Formula & Functional & Remark & low-frequency dielectric constant \\
\hline
amorphous In$_{0.38}$Zn$_{0.32}$Ga$_{0.3}$O$_{1.34}$ & ML-DFT-r2SCAN & a learned potential made the glass & 13.9 \\